Machine-learning estimates for real and hypothetical materials (not first-principles results).

Br6 Hg1 Tl4 (P4/mnc) by ML-r2SCAN+rVV10 -> spacing of the two lowest CBs 0.43 eV
Ba1 Ga1 In1 S4 (P-1), T = 300 K by ML-r2SCAN -> frequency ω at which the normalized cumulative κL reaches 90% 90 cm-1